Machine-learning estimates, not calculations

Crystal & Functional & Interface separation energy [J m⁻²] \\
\hline
cubic Sc₄C₃ (110)/cubic antiperovskite Sr₃BiN (110) interface & surrogate r2SCAN+rVV10 & 2.1 \\